Estimated by a model fitted to DFT

Pnma Ru2Si (001)/Fm-3m NbC (100) stack by ML-r2SCAN+rVV10 -> work of separation (WoS) 2.97 J/m²
I4/m Zr5Te4(100) on Fm-3m LaH2(111) by ML-r2SCAN+rVV10 -> work of separation (WoS) 0.85 J/m²